These calculated values have been blurred a little, so none is exact.

For reference, the approximate r2SCAN meta-GGA segregation energy (from the interior of GaAs) for F as an interstitial at the interface of In0.25Ga0.75As on GaAs(001) (0.78×10¹⁴ per cm²) is -0.20 eV.
Approximate r2SCAN meta-GGA predicts the free energy of segregation to grain boundaries for F in Al at 800 K to be -0.90 eV.
Checked the approximate HSE06 hybrid DFT energy relative to the main interface site (in place of Ge, in the second atomic layer of Si0.5Ge0.5) for the Si0.5Ge0.5/Ge(001) heterojunction with an interfacial Ge or Si atom replaced by Se (2D concentration of 1.55×10¹⁴ atoms per cm²) (remark: the alloy is an ordered stand-in) and got about -0.02 eV.
Within the approximate HSE06 hybrid DFT approximation, the valence band offset (Ge less Si) for the interface of Ge on Si(110) takes the value about 0.9 eV.
For a pair made of a vacant Al site and an Y-on-Al substitution in alpha-aluminum(III) oxide (No. 167) (remark: Y_Al–v_Al can rearrange into a lower defect), the transition level above valence band (-1/-3) expected from approximate r2SCAN meta-GGA is about 0.94 eV.
Property: binding energy (positive if they attract) (O_As(+1) + H_i(-1) → O_As–H_i(0)); system: O on As's site next to interstitial H in zinc-blende AlAs (F-43m); approximate r2SCAN meta-GGA value: 1.96 eV.
The approximate HSE06 hybrid DFT binding energy (positive if they attract) (C_P(-1) + Cd_In(-1) + 4 h⁺ → C_P–Cd_In(+2)) for a pair made of a Cd-on-In substitution and a C-on-P substitution in zinc-blende indium monophosphide (remark: C_P–Cd_In(+2) can rearrange into a lower defect; the host may rearrange around C_P–Cd_In(+2); C_P–Cd_In can rearrange into a lower defect) is about 1.23 eV.
System: the CF/CdI2 vdW heterojunction; functional: approximate r²SCAN+rVV10 with HSE06 band edges; electron barrier from the lower sheet into the upper: about -0.3 eV.
For a system consisting of a pair made of a B-on-Ga substitution and an As-on-N substitution in hexagonal gallium mononitride, the approximate HSE06 hybrid DFT transition level above valence band (+2/+1) is 0.3 eV.
As for a pair made of a native O interstitial and a H interstitial defect in A-lanthanum sesquioxide, the transition level above valence band (+1/-1) with approximate HSE06 hybrid DFT comes out at about 1.82 eV.
This section concerns GaAs0.1875Sb0.8125/InP, (001) orientation, at the in-plane lattice constant of GaAs0.1875Sb0.8125, whose hole barrier from the first layer into the second in approximate HSE06+SOC is about 0.83 eV.
Estimated work of separation for Ga(010) in contact with Li2SiO3(100) (remark: this method failed a lab check: a work of adhesion's change between two substrates) (approximate r²SCAN+rVV10): 0.8 J/m².
Density functional theory with approximate r²SCAN+rVV10 with HSE06 band edges puts the valence offset (film less substrate) for the Ba4As2O(001)/LiRhO2(0001) interface at about 2.6 eV.
Checked the approximate HSE06+SOC hole barrier from the first layer into the second for AlAs/In0.3125Al0.5Ga0.1875P, (001) orientation, at the in-plane lattice constant of GaAs and got about 0.1 eV.
System: As on Si's site next to As on Si's site in zinc-blende SiGe (F-43m, an ordered alloy) (remark: As_Si–As_Si(+2) can rearrange into a lower defect; As_Si–As_Si can rearrange into a lower defect); functional: approximate r2SCAN meta-GGA; lowest energy found relative to the nearest pair (charge +2, 5.55 Å apart): about -0.2 eV.
Approximate HSE06 hybrid DFT predicts the transition level above valence band (-1/-2) for Nb on Hf's site next to Sc on Hf's site in monoclinic HfO2 (P21/c) to be 4.93 eV.
The free energy of segregation to grain boundaries for the W(S) alloy at 750 K, according to approximate r2SCAN meta-GGA, is about -2.83 eV.
Within the approximate r²SCAN+rVV10 with HSE06 band edges approximation, the electron barrier from the lower sheet into the upper for the BiTeBr/In2Se3-down vdW heterojunction takes the value about -1.14 eV.
